Properties predicted by machine learning for known or invented materials (not first-principles results).

Cd(0001) on Mo-ended MoC(0001) (tungsten carbide structure) by ML-r²SCAN+rVV10 (remark: this method failed a lab check) => work of separation 2.54 J/m²
lithium niobate-type LiTaO$_{3}$(11$\bar{2}$0)–Mo(110) interface by ML-r²SCAN+rVV10 (remark: this method failed a lab check) => work of separation 2.17 J/m²